Au$_{4}$Cd$_{3}$Si (No. 139) was studied in ML-r2SCAN+rVV10, where its K$_{0}$ equals 111 GPa. Within an ML model of the study of adsorption in HSE06+D4 (starting from r2SCAN's structures), the CaFeN$_{2}$ (102) surface (No. 122) is found to have an adsorption energy of hydrogen from HSE06 with the D4 dispersion correction of -1.34 eV. Within ML-r2SCAN+rVV10, a NiS(02$\bar{2}$1) (R3m)/Na$_{3}$As(10$\bar{1}$0) (P6$_{3}$/mmc) junction, coincidence cell 2 (remark: this method failed a lab check) is found to have a W$_{sep}$ of 0.97 J m-2. Within ML-DFT (r2SCAN), CaY$_{7}$Ta$_{8}$Ge$_{8}$ (No. 129) is found to have a predicted band gap of 0.00 eV. Within ML-DFT (r2SCAN), the (0001) surface of TlBiO3 (P-31c) is found to have an ionization energy of 5.23 eV. Within ML-r2SCAN+rVV10 with HSE06 band edges, SrSe(100) (Fm$\bar{3}$m)/ZrSiO$_{4}$(100) (I4$_{1}$/amd) is found to have a valence band step from ZrSiO$_{4}$ to SrSe of 3.36 eV. amorphous Ge$_{58}$Si$_{17}$Te$_{14}$Sb$_{11}$ was studied in ML-r2SCAN+D3 (remark: a learned potential made the glass), where its predicted band gap (tail states excluded) equals 1.21 eV. the LiNbO$_{3}$(11$\bar{2}$0)–Ag(001) interface was studied in ML-r2SCAN+rVV10 with HSE06 band edges, where its n-type Schottky barrier equals 0.69 eV. amorphous Ga18As3S79 was studied in ML-r2SCAN+D3 (remark: a learned potential made the glass), where its energy of formation (E$_{form}$) equals -0.20 eV per atom. Within ML-r2SCAN with HSE06 band edges, a Ga dopant on an In site in Cu$_{2}$In$_{2}$SeS$_{3}$ (No. 5) (optimal growth conditions for forming the defect) (remark: further charges may be stable) is found to have an energy of defect formation with the Fermi level at the gap centre of 0.04 eV. Within ML-DFT (r2SCAN), MgInGaSnN$_{4}$ (No. 1) is found to have a r2SCAN electronic dielectric constant of 6.19. Within ML-r2SCAN with HSE06's shift, amorphous Al49Zn34Sr17 oxide (remark: a learned potential made the glass; this method failed a lab check) is found to have a predicted optical gap E$_{opt}$ from Tauc extrapolation of 3.85 eV. Within ML-DFT (r2SCAN), amorphous B$_{33}$Co$_{32}$P$_{22}$Fe$_{13}$ (remark: a learned potential made the glass; the modulus is about 15% above a fully relaxed glass's) is found to have an E of 189 GPa. amorphous Ta$_{2}$O$_{5}$-Nb$_{2}$O$_{5}$-Ga$_{2}$O$_{3}$-TiO$_{2}$ (molar ratio 30.4:21.7:21.7:26.1) was studied in ML-r2SCAN+rVV10 (remark: a learned potential made the glass), where its density equals 5.66 g/cm3. amorphous Al75Mo21Zn4 oxide was studied in ML-DFT (r2SCAN) (remark: a learned potential made the glass), where its static dielectric constant equals 10.4. CaBr$_{2}$·6H$_{2}$O (No. 150) was studied in ML-hybrid DFT (HSE06), where its predicted band gap equals 5.51 eV. Rh$_{4}$ZnNi$_{3}$ (No. 216) was studied in ML-DFT (r2SCAN), where its predicted band gap equals 0.00 eV. Within ML-DFT (r2SCAN), Pb$_{2}$Lu$_{2}$O$_{7}$ (No. 227) is found to have a K$_{0}$ of 165 GPa. Within ML-r2SCAN+rVV10 with HSE06 band edges, the LaScO$_{3}$(100)–Fe(110) interface is found to have an n-type Schottky barrier of 1.88 eV. Tb4Ni10Ga21 (C2/m) was studied in ML-DFT (r2SCAN), where its formation energy from the elements equals -0.53 eV per atom. the CsCu$_{4}$As$_{3}$O$_{12}$ (100) surface (No. 204) was studied in ML-DFT (r2SCAN), where its surface energy γ equals 0.72 J m-2. Interstitial H in K$_{2}$PrSbS$_{4}$ (No. 121) was studied in ML-r2SCAN with HSE06 band edges (remark: further charges may be stable; 4f levels left out), where its E(0/−1) - E$_{VBM}$ equals 1.42 eV. Within ML-r2SCAN+rVV10, the (0001) surface of Zn5SnS6 (P-3m1) is found to have an ionization energy of 4.84 eV. Within ML-r2SCAN+rVV10 with HSE06 band edges, monolayer WSi$_{2}$N$_{4}$ in contact with Au(111) (remark: this method failed a lab check) is found to have an n-type Schottky barrier of 1.56 eV. Within ML-r2SCAN+rVV10, amorphous Te$_{74}$P$_{26}$ (remark: a learned potential made the glass) is found to have a formation energy relative to the pure elements of 0.17 eV per atom. a-Hf$_{0.7}$La$_{0.3}$O$_{1.85}$ on top of 4H-SiC was studied in ML-r2SCAN with hybrid band edges (remark: a learned potential made the glass; this method failed a lab check), where its electron barrier height equals 0.68 eV. Within ML-DFT (r2SCAN), Y$_{4}$BiSb$_{3}$ (No. 221) is found to have a predicted band gap of 0.00 eV. TlGaF$_{6}$ (No. 148) was studied in ML-hybrid DFT (HSE06), where its predicted band gap equals 4.87 eV. Tl$_{3}$NbS$_{4}$ (No. 43) was studied in ML-hybrid DFT (HSE06), where its predicted band gap equals 2.79 eV. ScRuTa (No. 38) was studied in ML-DFT (r2SCAN), where its plasma energy equals 3.08 eV. Within ML-DFT (r2SCAN), a crystalline Hf$_{3}$TaN$_{4}$/a-Al$_{2}$O$_{3}$ gate stack (remark: a learned potential made the glass; this method failed a lab check) is found to have a gate electrode EWF of 4.93 eV. the Rh$_{2}$MoB$_{2}$ (201) surface (No. 127) was studied in ML-DFT (r2SCAN), where its work function φ equals 4.92 eV.